# Neural-network predictions (not simulated directly)

SrCaF$_{5}$ [P2$_{1}$2$_{1}$2$_{1}$, No. 19] by ML-r2SCAN+U (remark: without LO-TO splitting) -> maximum zone-center phonon frequency (no LO-TO splitting) 452 cm^-1
BaZnGa$_{4}$O$_{8}$ [R3m, No. 160] by ML-r2SCAN+U (remark: without LO-TO splitting) -> maximum zone-center phonon frequency (no LO-TO splitting) 758 cm^-1
FeGeNbO$_{6}$ [P4$_{2}$nm, No. 102] by ML-DFT (r2SCAN) (remark: without LO-TO splitting) -> maximum zone-center phonon frequency (no LO-TO splitting) 824 cm^-1
CuBi$_{4}$S$_{5}$O$_{10}$ [P-1, No. 2] by ML-r2SCAN+rVV10 (remark: without LO-TO splitting) -> maximum zone-center phonon frequency (no LO-TO splitting) 914 cm^-1
potassium pentazolate [Pnma, No. 62] by ML-DFT (r2SCAN) (remark: without LO-TO splitting) -> maximum zone-center phonon frequency (no LO-TO splitting) 2068 cm^-1
Sc4Al2Zn3Te9Se3 [R-3c] by ML-DFT (r2SCAN) (remark: without LO-TO splitting) -> maximum zone-center phonon frequency (no LO-TO splitting) 371 cm^-1
Pr$_{17}$Dy$_{6}$ScO$_{36}$ [P1, No. 1] by ML-DFT (r2SCAN) (remark: without LO-TO splitting) -> maximum zone-center phonon frequency (no LO-TO splitting) 578 cm^-1
B4As3P9 [P1] by ML-DFT (r2SCAN) (remark: without LO-TO splitting) -> maximum zone-center phonon frequency (no LO-TO splitting) 753 cm^-1